Properties predicted by machine learning for materials that may not exist (not first-principles results):

[ML-r2SCAN with HSE06's shift] amorphous Sn15S85 (remark: a learned potential made the glass; this method failed a lab check): estimated Tauc gap = 1.67 eV
[ML-r2SCAN with HSE06's shift] amorphous 97Nb2O5–3Al2O3 (mol%) (remark: a learned potential made the glass; this method failed a lab check): estimated Tauc gap = 4.15 eV
[ML-r2SCAN with HSE06's shift] amorphous Te10Ge10Ga5Se75 (remark: a learned potential made the glass; this method failed a lab check): estimated Tauc gap = 1.35 eV
[ML-r2SCAN with HSE06's shift] amorphous Zr0.92Ti0.08O0.959N0.694 (remark: a learned potential made the glass; this method failed a lab check): estimated Tauc gap = 3.07 eV
[ML-r2SCAN with HSE06's shift] amorphous 44La2O3–14.7Al2O3–13.8Sc2O3–27.6ZrO2 (mol%) (remark: a learned potential made the glass; this method failed a lab check): estimated Tauc gap = 5.33 eV
[ML-r2SCAN with HSE06's shift] amorphous 49HfO2–31SiO2–20SrO (mol%) (remark: a learned potential made the glass; this method failed a lab check): estimated Tauc gap = 5.86 eV
[ML-r2SCAN with HSE06's shift] amorphous 64.1Nb2O5–17.1ZrO2–6.8Ta2O5–12SiO2 (mol%) (remark: a learned potential made the glass; this method failed a lab check): estimated Tauc gap = 4.23 eV
[ML-r2SCAN with HSE06's shift] amorphous Sb22Ba10Se42Lu26 (remark: a learned potential made the glass; this method failed a lab check): estimated Tauc gap = 1.64 eV
[ML-r2SCAN with HSE06's shift] amorphous Al76Ba17Sr7 oxynitride with 5% N (remark: a learned potential made the glass; this method failed a lab check): estimated Tauc gap = 5.12 eV
[ML-r2SCAN with HSE06's shift] amorphous 26.1Al2O3–39.4SiO2–14.8B2O3–19.7SnO2 (mol%) (remark: a learned potential made the glass; this method failed a lab check): estimated Tauc gap = 4.62 eV
[ML-r2SCAN with HSE06's shift] amorphous TiO0.959N0.694 (remark: a learned potential made the glass; this method failed a lab check): estimated Tauc gap = 2.94 eV
[ML-r2SCAN with HSE06's shift] amorphous As15Ga13Ge3Te69 (remark: a learned potential made the glass; this method failed a lab check): estimated Tauc gap = 0.68 eV
[ML-r2SCAN with HSE06's shift] amorphous 37.1Ta2O5–48.5TiO2–14.4Bi2O3 (mol%) (remark: a learned potential made the glass; this method failed a lab check): estimated Tauc gap = 4.11 eV
[ML-r2SCAN with HSE06's shift] amorphous Sb30Ga11Se59 (remark: a learned potential made the glass; this method failed a lab check): estimated Tauc gap = 1.41 eV
[ML-r2SCAN with HSE06's shift] amorphous Si8Ge7Te65Se20 (remark: a learned potential made the glass; this method failed a lab check): estimated Tauc gap = 0.74 eV
[ML-r2SCAN with HSE06's shift] amorphous As23La11Se66 (remark: a learned potential made the glass; this method failed a lab check): estimated Tauc gap = 1.66 eV